Predictions of a model fitted to DFT for known or invented materials (not calculations)

[ML-r2SCAN] Sr3CaAl14Ni2 (P4332): plasmonic figure of merit −ε′/ε″ at 633 nm = 0.1